Machine-learning estimates, not calculations

ML-predicted HSE06 run on 4H-CSi [P63mc], Ag–C complex (Ag_C–C_i) (remark: shallow levels aren't counted) finished: (+3/+2) CTL above the VBM = 0.14 eV
ML-predicted r2SCAN run on monoclinic HfO2, O-vacancy-assisted migration of O-site Te, q=0 finished: migration barrier = 3.31 eV